ML-DFT (r2SCAN) gives the (100) face of cubic CdLu2O4 (Fd-3m) a valence band maximum below the vacuum level of 5.07 eV. ML-r2SCAN+U predicts that the (100) face of monoclinic CaFeLaO6Sb (P21) has a valence band maximum below the vacuum level of 4.13 eV.